LaScSi [I4/mmm], La and Sc on each other's sites, charge: 0 | ML-DFT (r2SCAN) | energy to exchange two nearby atoms 1.64 eV
rhombohedral Zn4Se3S [No. 160], interchange of one S atom and one Se atom, charge: 0 | ML-DFT (r2SCAN) | energy to exchange two nearby atoms -0.11 eV